* CeNi2As2 [P-6m2, hexagonal]: ML-r2SCAN ρ(300 K) 54 micro-ohm cm
* SrGaIn [P6_3/mmc, hexagonal]: ML-r2SCAN ρ(300 K) 44 micro-ohm cm
* BaSrPt [R-3m, rhombohedral]: ML-r2SCAN ρ(300 K) 25 micro-ohm cm
* KSi5 [P6/mmm]: ML-PBEsol ρ(300 K) 20 micro-ohm cm
* Sc3Pd2In [P4/mmm, tetragonal]: ML-r2SCAN ρ(300 K) 21 micro-ohm cm
* Mg3InH2 [P4mm, tetragonal]: ML-r2SCAN ρ(300 K) 11 micro-ohm cm
* ZrPt5Si [P4/mmm, tetragonal]: ML-r2SCAN ρ(300 K) 14 micro-ohm cm
* SrTh9ZnAs3P2 [Pnma, orthorhombic]: ML-r2SCAN ρ(300 K) 108 micro-ohm cm
* Ta4CrRu3 [P4/mmm, tetragonal]: ML-r2SCAN ρ(300 K) 31 micro-ohm cm
* Ca2GaSi [Amm2, orthorhombic]: ML-r2SCAN ρ(300 K) 58 micro-ohm cm
* Y7HfHC7 [Amm2, orthorhombic]: ML-PBEsol with spin–orbit coupling ρ(300 K) 100 micro-ohm cm
* WGa12 [Im-3]: ML-PBEsol with spin–orbit coupling ρ(300 K) 39 micro-ohm cm
* Ba14Sr42In7Fe5Co2 [F-43m, cubic]: ML-r2SCAN ρ(300 K) 126 micro-ohm cm
* MoPt2 [Immm, orthorhombic]: ML-PBEsol with spin–orbit coupling ρ(300 K) 16 micro-ohm cm
* Co5Ir [Cmmm, orthorhombic]: ML-PBEsol ρ(300 K) 9 micro-ohm cm
* Mn2GaB2W2 [C2/m, monoclinic]: ML-PBEsol ρ(300 K) 54 micro-ohm cm
* ordered TiGe0.5Si1.5 [C2, monoclinic]: ML-r2SCAN ρ(300 K) 15 micro-ohm cm
* Ba2SrAs [R3m, rhombohedral]: ML-r2SCAN ρ(300 K) 73 micro-ohm cm
* MgInS2 [Fd-3m]: ML-r2SCAN ρ(300 K) 78 micro-ohm cm
* Y5IrAu9 [I4, tetragonal]: ML-r2SCAN ρ(300 K) 19 micro-ohm cm
* FeB [Immm, orthorhombic]: ML-r2SCAN ρ(300 K) 20 micro-ohm cm
* Y3Sc2S7 [Cm, monoclinic]: ML-PBEsol ρ(300 K) 61 micro-ohm cm
* Sc2WB6 [R-3m, rhombohedral]: ML-r2SCAN ρ(300 K) 12 micro-ohm cm
* Sc3CoGa2 [P63/mmc]: ML-r2SCAN ρ(300 K) 73 micro-ohm cm